1. Al₄Ag₂La [Cmmm, no. 65]: ML-r2SCAN cohesive energy per atom with spin-orbit coupling (SOC) 3.65 eV per atom
2. ZnCoCaSi₂ [I-4m2, no. 119]: ML-r2SCAN cohesive energy per atom with spin-orbit coupling (SOC) 3.90 eV per atom